Surrogate-model predictions

surrogate r2SCAN+rVV10 gives an AlB$_2$(10-12) (P6/mmm)/Hf$_2$Si(211) (I4/mcm) stack a separation work of 3.7 J/m^2. surrogate r2SCAN+rVV10 predicts that a Ru(10-11) (P6$_3$/mmc)/ErMg(100) (Pm-3m) stack has a separation work of 3.93 J/m^2. surrogate r2SCAN+rVV10 gives a Nb$_5$Se$_4$(100) (I4/m)/LiTl(100) (Pm-3m) stack a separation work of 0.71 J/m^2. surrogate r2SCAN+rVV10 predicts that a Nb$_3$Se$_4$(10-10) (P6$_3$/m)/TiTc(110) (Pm-3m) stack has a separation work of 2 J/m^2. surrogate r2SCAN+rVV10 gives a TiC(100) (Fm-3m)/Rb$_3$AuO(110) (Pm-3m) stack (remark: this method failed a lab check: work of separation) a separation work of 0.36 J/m^2. surrogate r2SCAN+rVV10 gives Co(0001) on YAlO3(100) (orthorhombic perovskite structure) (remark: this method failed a lab check: a work of adhesion's change between two substrates) an ideal work of separation (W$_{sep}$) of 1.38 J/m^2. surrogate r2SCAN+rVV10 gives a Cr$_3$C(001) (Pnma)/ZrNi$_3$(10-10) (P6$_3$/mmc) stack a separation work of 5.24 J/m^2. surrogate r2SCAN+rVV10 gives a TaNi$_2$(110) (I4/mmm)/Ni$_3$Sn$_4$(20-1) (C2/m) stack a separation work of 3.24 J/m^2. surrogate r2SCAN+rVV10 predicts that a Mg$_2$Sn(111) (Fm-3m)/Si$_2$N$_2$O(100) (Cmc2$_1$) stack has a separation work of 1.94 J/m^2. surrogate r2SCAN+rVV10 predicts that Fm-3m Au(100) on P21/m ZrTe3(001) has a separation work of 1.16 J/m^2. surrogate r2SCAN+rVV10 gives a MgSb$_2$O$_6$(001) (P4$_2$/mnm)/CaO(100) (Fm-3m) stack a separation work of 1.79 J/m^2. surrogate r2SCAN+rVV10 gives Fm-3m TiN(100) on Pnnm In4Se3(010) (remark: this method failed a lab check: work of separation) a separation work of 0.46 J/m^2. surrogate r2SCAN+rVV10 predicts that a GdNbO$_4$(22-1) (C2/c)/AgScSe$_2$(10-10) (P-3m1) stack has a separation work of 1.18 J/m^2. surrogate r2SCAN+rVV10 predicts that a GaPO$_4$(10-12) (P3$_1$21)/RbO(011) (Immm) stack has a separation work of 0.82 J/m^2. surrogate r2SCAN+rVV10 gives Ce(111) on ZnTiO3(0001) (ilmenite structure) (remark: this method failed a lab check: a work of adhesion's change between two substrates) an ideal work of separation (W$_{sep}$) of 2.06 J/m^2. surrogate r2SCAN+rVV10 gives a ZrTe(10-11) (P-6m2)/ZrO$_2$(001) (P4$_2$/nmc) stack (remark: this method failed a lab check: work of separation) a separation work of 1.53 J/m^2.